Estimates, from a fitted model

Table. ML-estimated band gap energy [eV].
Na<sub>0.76</sub>Cu<sub>0.24</sub>In<sub>5</sub>S<sub>8</sub> | 1.93
RuRbCO<sub>3</sub>F | 2.27
Ni<sub>4.8</sub>Sr<sub>0.2</sub>Te<sub>4</sub>Cl<sub>2</sub>O<sub>12</sub> | 3.21
CuP<sub>2</sub>H<sub>2</sub>Br<sub>2</sub>O<sub>12</sub> | 3.10
PbK<sub>2</sub>As<sub>4</sub>O<sub>12</sub> | 3.83
SnTe<sub>0.85</sub>Se<sub>0.15</sub> | 0.22
trigonal Cu<sub>2</sub>Mg<sub>3</sub>CaO<sub>6</sub> (P-3m1) | 1.76
PdGeSe4 | 1.19
PbBi<sub>4</sub>Eu<sub>2</sub>S<sub>10</sub> | 0.86
Mg<sub>0.75</sub>Ni<sub>0.25</sub>O | 4.41
Ta<sub>3</sub>Rb<sub>3</sub>K<sub>2</sub>B<sub>2</sub>O<sub>13</sub> | 4.40
Cr<sub>5</sub>Sr<sub>2</sub>K<sub>3</sub>P<sub>2</sub>S<sub>16</sub> | 1.64
Cs<sub>2</sub>WO<sub>0.61</sub>Cl<sub>5.39</sub> | 1.24
ZnSrSiSe<sub>4</sub> | 3.21
Rb<sub>2</sub>TeO<sub>6</sub> | 3.48
SnCuLi<sub>3</sub>Se<sub>4</sub> | 1.48